La7YMn4Zn28Ga15Rh14 (space group R-3m)
functional: ML-r²SCAN
ρλ figure of merit along the worst transport axis: 46.0 ×10⁻¹⁶ Ω m²

orthorhombic MnPSb2O8 (space group Cmmm), T = 300 K
functional: ML-r2SCAN+U
median velocity of the phonons responsible for heat conduction: 4.03 km/s

monoclinic BaRa2SrTe4 (space group Pm)
functional: ML-r2SCAN+rVV10 and r2SCAN
intensity of the strongest IR band: 226 km/mol

hexagonal Ba4Sr8Al12CrFe7 (space group P63/mmc)
functional: ML-r²SCAN
reflectance at a wavelength of 550 nm: 48.3 %

monoclinic ZnGa2Mo2P3O17 (space group Cc)
functional: ML-r2SCAN+U and HSE06
largest squared electromechanical coupling coefficient for thickness vibration: 0.42 %

tetragonal HfCuGe2 (space group P4/nmm)
functional: ML-r²SCAN
minimum unscreened plasma energy over polarizations: 3.89 eV

(110) cubic Mg4Al6O13 surface (space group I-43m)
functional: ML-r²SCAN
energy of filled surface states above the top of the valence band: 1.13 eV

Ra3ZrSn2O9 (space group P-3m1)
functional: ML-r²SCAN
C13: 96 GPa